Machine-learning estimates, not calculations

ML-HSE run on monoclinic HfO2 (P21/c), vacancy of O next to interstitial Be finished: complex binding energy (> 0 is attractive) for neutral pair from neutral constituents = 1.1 eV